A fitted model's guesses for materials that may not exist:

ML-r2SCAN predicts that Ba<sub>2</sub>InO<sub>3</sub>I in P4/nmm (temperature: 300) has an average lattice thermal conductivity κ<sub>L</sub> at room temperature without isotope scattering (Boltzmann transport equation, r2SCAN) of 1.84 W/(m K).
ML-r2SCAN gives Ca<sub>3</sub>Mg<sub>2</sub>Sn<sub>5</sub>N<sub>10</sub> in Pna2<sub>1</sub> (temperature: 300) an average lattice thermal conductivity κ<sub>L</sub> at room temperature without isotope scattering (Boltzmann transport equation, r2SCAN) of 6.0 W/(m K).